Machine-learning estimates, not calculations

compound, space group, system, method, remark, result
bixbyite In2O3, Ia-3, C on In's site next to C on O's site, ML-predicted DFT-HSE06, -, binding energy of the complex (> 0 is attractive) for C_{In}• + C_{O}•• + e⁻ ⇌ (C_{In}-C_{O})•• 3.25 eV
zinc blende SiGe, -, "Feᵢ–As_{Ge} complex, modeled as an ordered alloy", ML-estimated DFT-HSE06, -, binding energy of the complex (> 0 is attractive) for As_{Ge}• + Feᵢ• ⇌ (As_{Ge}-Feᵢ)•• -0.31 eV
cubic BAs, F-43m, Re on B's site next to a vacancy of As, estimated DFT-HSE06, shallow levels aren't counted, (+/0) level relative to the valence band maximum 0.85 eV
2H-WS₂, -, Fᵢ–Mo_{W} complex, ML-predicted DFT-HSE06, -, binding energy of the complex (> 0 is attractive) for Fermi level at the valence band maximum -0.07 eV
polar orthorhombic HfO₂, Pca2₁, Y_{Hf}–Si_{O} complex, surrogate DFT-HSE06, -, binding energy of the complex (> 0 is attractive) for Si_{O}× + Y_{Hf}′ ⇌ (Si_{O}-Y_{Hf})′ 0.2 eV
α-quartz SiO₂, P3₂21, Na_{Si}–C_{Si} complex, ML-DFT-HSE06, -, binding energy of the complex (> 0 is attractive) for C_{Si}× + Na_{Si}× ⇌ (C_{Si}-Na_{Si})× 1.89 eV
2H-MoS₂, -, V_{Mo}–Sr_{Mo} complex, ML-estimated DFT-HSE06, -, binding energy of the complex (> 0 is attractive) for Sr_{Mo}′′ + V_{Mo}′ ⇌ (Sr_{Mo}-V_{Mo})′′′ 1.18 eV
sapphire (Al₂O₃), -, Cuᵢ–In_{Al} complex, ML-predicted DFT-HSE06, -, binding energy of the complex (> 0 is attractive) for In_{Al}× + Cuᵢ•• ⇌ (In_{Al}-Cuᵢ)•• 0.09 eV
tetragonal TiSrO₃, I4/mcm, Nᵢ–Sn_{Sr} complex, estimated DFT-HSE06, shallow levels aren't counted, (3+/2+) level relative to the valence band maximum 1.87 eV
ZrHfO₄, Pc, "V_{Hf}–Y_{Hf} complex, modeled as an ordered alloy", ML-predicted DFT-HSE06, -, binding energy of the complex (> 0 is attractive) for Fermi level at the conduction band minimum -0.45 eV
hexagonal La2O3, P-3m1, C on O's site next to Si on La's site, ML-predicted DFT-HSE06, -, binding energy of the complex (> 0 is attractive) for C_{O}•••• + Si_{La}• ⇌ (C_{O}-Si_{La})••••• 1.66 eV
rutile GeO₂, P4₂/mnm, P_{O}–As_{Ge} complex, ML-DFT-HSE06, -, binding energy of the complex (> 0 is attractive) for neutral defects 2.64 eV
C, Fd-3m, Crᵢ–Al_{C} complex, surrogate DFT-HSE06, -, binding energy of the complex (> 0 is attractive) for Fermi level in the middle of the gap 2.32 eV
Si-I, -, Zn_{Si}–Sb_{Si} complex, ML-predicted DFT-HSE06, shallow levels aren't counted, (0/−) level relative to the valence band maximum 0.29 eV
rhombohedral perovskite AlLaO₃, -, P_{O}–Mg_{Al} complex, ML-estimated DFT-HSE06, shallow levels aren't counted, (2+/0) level relative to the valence band maximum 2.19 eV
monoclinic Ga₂O₃, -, Gaᵢ–V_{O} complex, ML-predicted DFT-HSE06, -, binding energy of the complex (> 0 is attractive) for Fermi level at the host's own trapped hole's level -1.46 eV